Provenance: each value below was estimated by a machine-learned model emulating the named method, and none was calculated or measured. Some random noise has been added.

The estimated HSE06 result for the pair binding energy for neutral defects (energy released on pairing) of the sulfur-fluorine pair (S_P–F_P) in zinc blende InP (F-43m) is 0.9 eV.
Evaluating the pair binding energy (positive means attraction) for neutral pair from neutral constituents for substitutional Re on the Al site complexed with B at an interstitial site in θ-Al2O3 with estimated HSE06 gives 2.45 eV.
If estimated HSE06 is used for Cl_{O}–Zr_{i} in rutile titania, the resulting binding energy (energy released on pairing) for neutral pair from neutral constituents is -1.3 eV.
Property: pair binding energy (energy cost of separating the pair) for neutral pair from neutral constituents; system: the complex formed by an interstitial Mo atom and substitutional C on the O site (Mo<sub>i</sub>–C<sub>O</sub>) in cubic yttria; estimated HSE06 value: 5.8 eV.
Based on estimated HSE06, the binding energy (positive if they attract) (between neutral defects) for a nearest-neighbor Cu_i–Ni_i pair in zinc-blende BAs is estimated at 0.63 eV.
For the H–Mn complex (H_{N}–Mnᵢ) in GaN, the pair binding energy for neutral pair from neutral constituents (energy released on pairing) at the estimated HSE06 level of theory is 3.2 eV.
We consider Mo on B's site next to interstitial Ru in BN (F-43m), for which the estimated HSE06 binding energy of the complex for neutral defects (energy cost of separating the pair) is 0.3 eV.
Estimated HSE06 | Be on W's site next to Zr on W's site in 2H-WSe2 (P63/mmc) | Eb (positive = bound) for neutral pair from neutral constituents | 0.4 eV
Checked the estimated HSE06 binding energy of the complex for neutral pair from neutral constituents (> 0 is attractive) for substitutional Cu on the Be site complexed with substitutional Ba on the Be site in wurtzite beryllium oxide (#186) and got 1.11 eV.
For Ge occupying one W site and an adsorbed W atom side by side in monolayer WS2, estimated HSE06 gives the pair binding energy (energy of the isolated neutral defects minus that of the neutral pair) as about 2.8 eV.
With the estimated HSE06 functional, the pairing energy (isolated defects minus complex) for neutral pair from neutral constituents for Be on B's site next to Bi on As's site in cubic BAs (F-43m) works out to about 0.86 eV.
The value we adopt for the estimated HSE06 binding energy (positive if they attract) (between neutral defects) of the Ta_i–Cl_i center in ceria (CeO2) is 3.3 eV.
What does estimated HSE06 give for the pairing energy for neutral defects (positive = bound) of the Se(O)–V(O) center in monoclinic HfZrO4 (#7, an ordered alloy)? about 0.8 eV.
